Machine-learning estimates, not calculations

## zircon-type HfSiO4, complex formed by a substitutional zirconium impurity at the silicon site and a substitutional silver impurity at the hafnium site
surrogate DFT-HSE06 results
binding energy (positive if they attract) (Ag_Hf(-2) + Zr_Si(0) → Ag_Hf–Zr_Si(-2)): 0.46 eV

## zinc-blende CdTe [F-43m], Br on Te's site next to Na on Cd's site
ML-predicted DFT-HSE06 results
binding energy (positive if they attract) (Fermi level at mid-gap): 0.74 eV

## m-ZrO2, complex formed by a substitutional carbon impurity at the oxygen site and a substitutional beryllium impurity at the zirconium site
surrogate DFT-HSE06 results
binding energy (positive if they attract) (Be_Zr(-2) + C_O(+6) → Be_Zr–C_O(+4)): 4.65 eV

## GaP, complex formed by a substitutional chlorine impurity at the phosphorus site and a substitutional cadmium impurity at the gallium site
surrogate DFT-HSE06 results
binding energy (positive if they attract) (Cd_Ga(-1) + Cl_P(+1) → Cd_Ga–Cl_P(0)): 0.84 eV

## cubic Sc2O3, complex formed by a substitutional gallium impurity at the scandium site and a substitutional aluminum impurity at the scandium site
ML-predicted DFT-HSE06 results
binding energy (positive if they attract) (between neutral defects): 0.15 eV

## ferroelectric orthorhombic HfO2, complex formed by interstitial manganese and a substitutional beryllium impurity at the hafnium site
ML-predicted DFT-HSE06 results
binding energy (positive if they attract) (Be_Hf(-2) + Mn_i(-3) → Be_Hf–Mn_i(-5)): -0.14 eV

## cubic BAs [F-43m], P on B's site next to Sr on B's site
ML-DFT-HSE06 results
binding energy (positive if they attract) (Fermi level at mid-gap): 0.96 eV

## 4H-SiC, complex formed by a substitutional zinc impurity at the silicon site and a substitutional magnesium impurity at the carbon site
ML-predicted DFT-HSE06 results
binding energy (positive if they attract) (Mg_C(0) + Zn_Si(-1) → Mg_C–Zn_Si(-1)): 2.23 eV

## Si2N2O [Cmc21], Ba on Si's site next to interstitial N
ML-estimated DFT-HSE06 results
binding energy (positive if they attract) (Ba_Si(+1) + N_i(+1) → Ba_Si–N_i(+2)): 1.67 eV

## rhombohedral LaAlO3 [R-3c], complex formed by a substitutional zinc impurity at the lanthanum site and a substitutional lithium impurity at the aluminum site
estimated DFT-HSE06 results
binding energy (positive if they attract) (between neutral defects): 1.07 eV

## beta-Si3N4, complex formed by a substitutional titanium impurity at the silicon site and a substitutional antimony impurity at the silicon site
ML-DFT-HSE06 results
binding energy (positive if they attract) (Sb_Si(+1) + Ti_Si(0) → Sb_Si–Ti_Si(+1)): 0.07 eV

## ZnO, complex formed by a zinc self-interstitial and a substitutional gallium impurity at the zinc site
ML-estimated DFT-HSE06 results
binding energy (positive if they attract) (Fermi level at mid-gap): -1.06 eV

## C [Fd-3m], B on C's site next to interstitial Na
estimated DFT-HSE06 results
binding energy (positive if they attract) (B_C(-1) + Na_i(+1) → B_C–Na_i(0)): 1.25 eV

## 2H-MoS2 [P63/mmc], B on Mo's site next to P on S's site
ML-predicted DFT-HSE06 results
binding energy (positive if they attract) (between neutral defects): 1.21 eV

## wurtzite GaN [P63mc], Ge on Ga's site next to P on Ga's site
estimated DFT-HSE06 results
binding energy (positive if they attract) (between neutral defects): 0.27 eV

## alpha-quartz GeO2 [P3121], complex formed by interstitial fluorine and a substitutional beryllium impurity at the germanium site
ML-DFT-HSE06 results
binding energy (positive if they attract) (Be_Ge(-2) + F_i(-1) → Be_Ge–F_i(-3)): -1.46 eV

## HfZrO4 [Pc], Ti on Hf's site next to interstitial K, an ordered alloy
surrogate DFT-HSE06 results
binding energy (positive if they attract) (between neutral defects): 2.33 eV

## MgO [Fm-3m], C on Mg's site next to interstitial F
estimated DFT-HSE06 results
binding energy (positive if they attract) (C_Mg(0) + F_i(-1) → C_Mg–F_i(-1)): 1.44 eV

## monoclinic Ga2O3, complex formed by a substitutional lithium impurity at the gallium site and a substitutional carbon impurity at the gallium site
ML-DFT-HSE06 results
binding energy (positive if they attract) (C_Ga(+1) + Li_Ga(+1) → C_Ga–Li_Ga(+2)): 1 eV

## AlN, complex formed by interstitial hydrogen and a substitutional tin impurity at the aluminum site
ML-DFT-HSE06 results
binding energy (positive if they attract) (Sn_Al(+1) + H_i(-1) → Sn_Al–H_i(0)): 1.08 eV

## cassiterite (SnO2), complex formed by a substitutional lutetium impurity at the tin site and a substitutional lanthanum impurity at the tin site
surrogate DFT-HSE06 results
binding energy (positive if they attract) (La_Sn(+1) + Lu_Sn(0) → La_Sn–Lu_Sn(+1)): 1.08 eV

## 2H-WSe2, complex formed by a substitutional nitrogen impurity at the selenium site and a substitutional hafnium impurity at the tungsten site
ML-predicted DFT-HSE06 results
binding energy (positive if they attract) (between neutral defects): 0.47 eV

## cubic Y2O3 [Ia-3], Mg on Y's site next to interstitial Co
ML-estimated DFT-HSE06 results
binding energy (positive if they attract) (Mg_Y(-1) + Co_i(-1) → Mg_Y–Co_i(-2)): 0.08 eV

## zinc-blende GaSb [F-43m], Cl on Sb's site next to Mg on Ga's site
estimated DFT-HSE06 results
binding energy (positive if they attract) (Cl_Sb(+1) + Mg_Ga(-1) → Cl_Sb–Mg_Ga(0)): 0.96 eV

## quartz (SiO2) [P3221], complex formed by an oxygen self-interstitial and interstitial iron
ML-estimated DFT-HSE06 results
binding energy (positive if they attract) (Fe_i(0) + O_i(-1) → Fe_i–O_i(-1)): 2.82 eV

## ZrSiO4 [I41/amd], Ag on Si's site next to N on O's site
estimated DFT-HSE06 results
binding energy (positive if they attract) (Ag_Si(-2) + N_O(-1) → Ag_Si–N_O(-3)): 0.05 eV

## GaAs, complex formed by a substitutional sulfur impurity at the arsenic site and a substitutional boron impurity at the gallium site
ML-predicted DFT-HSE06 results
binding energy (positive if they attract) (B_Ga(0) + S_As(+1) → B_Ga–S_As(+1)): -0.27 eV

## diamond cubic Si [Fd-3m], N on Si's site next to O on Si's site
ML-DFT-HSE06 results
binding energy (positive if they attract) (N_Si(0) + O_Si(0) → N_Si–O_Si(0)): 2.67 eV

## h-BN [P63/mmc], Ga on N's site next to Hf on B's site
estimated DFT-HSE06 results
binding energy (positive if they attract) (Ga_N(0) + Hf_B(+1) → Ga_N–Hf_B(+1)): 1.55 eV

## sphalerite (ZnS), complex formed by interstitial chlorine and a substitutional lanthanum impurity at the zinc site
estimated DFT-HSE06 results
binding energy (positive if they attract) (La_Zn(+1) + Cl_i(0) → La_Zn–Cl_i(+1)): 0.36 eV

## Ge, complex formed by interstitial nitrogen and a germanium vacancy
surrogate DFT-HSE06 results
binding energy (positive if they attract) (between neutral defects): 2.3 eV

## zinc-blende SiGe [F-43m], complex formed by interstitial sodium and a substitutional tin impurity at the silicon site, ordered alloy phase
surrogate DFT-HSE06 results
binding energy (positive if they attract) (Sn_Si(0) + Na_i(+1) → Sn_Si–Na_i(+1)): 0.1 eV